Machine-learning estimates, not calculations

GaAs in F-43m, Br–vacancy pair moving on the As sublattice, zinc-blende, 3+ charge state / ML-HSE06 / migration barrier 2.43 eV
2H-AlN, complex formed by Si at the Al position and a Co interstitial (Si_Al–Co_i) / ML-estimated HSE06 / pair binding energy (positive = bound) for Si_Al^{+1} + Co_i^{+1} → (Si_Al–Co_i)^{+2} -0.6 eV
monoclinic HfO2 in P2_1/c, complex formed by Mo at the Hf position and Sc at the Hf position (MoHf–ScHf) / ML-HSE06 / pair binding energy (positive = bound) for Mo_Hf^{-1} + Sc_Hf^{-1} → (Mo_Hf–Sc_Hf)^{-2} -0.19 eV
A-La2O3, complex formed by Mo at the La position and a H interstitial (Mo_La–H_i) / surrogate HSE06 (remark: shallow levels aren't counted) / E(−2/−3) - E_VBM 4.92 eV
bixbyite In2O3 in Ia-3, Sb on In's site next to W on In's site / ML-predicted HSE06 / pair binding energy (positive = bound) for Sb_In^{+2} + W_In^{+3} + e⁻ → (Sb_In–W_In)^{+4} -1.26 eV
α-Al2O3 in R-3c, complex formed by Ag at the Al position and Mg at the Al position (AgAl–MgAl) / ML-estimated HSE06 / pair binding energy (positive = bound) for Ag_Al^{-2} + Mg_Al^{-1} → (Ag_Al–Mg_Al)^{-3} -0.84 eV
4H-CSi, complex formed by C on the Si site and a Fe interstitial (C_Si–Fe_i) / ML-predicted HSE06 (remark: shallow levels aren't counted) / E(+1/0) - E_VBM 2.39 eV
zincblende GaP in F-43m, complex formed by La at the Ga position and a Co interstitial (La_Ga–Co_i) / ML-predicted HSE06 (remark: shallow levels aren't counted) / E(+1/0) - E_VBM 1.87 eV
diamond cubic Si in Fd-3m, complex formed by substitutional In and a Mn interstitial (In_Si–Mn_i) / ML-HSE06 / pair binding energy (positive = bound) for In_Si^{-1} + Mn_i^{+1} → (In_Si–Mn_i)^{0} 0.71 eV
zincblende GaSb, Be diffusing interstitially, q = +2 / ML-predicted r2SCAN / migration barrier 0.5 eV
wurtzite GaN in P6_3mc, complex formed by Cl at the N position and Mn at the Ga position (ClN–MnGa) / estimated HSE06 / pair binding energy (positive = bound) for Cl_N^{+2} + Mn_Ga^{0} → (Cl_N–Mn_Ga)^{+2} 0.59 eV
alpha-quartz SiO2 in P3221, Ge on Si's site next to interstitial Be / ML-estimated HSE06 (remark: shallow levels aren't counted) / E_CBM - E(+2/+1) 3.88 eV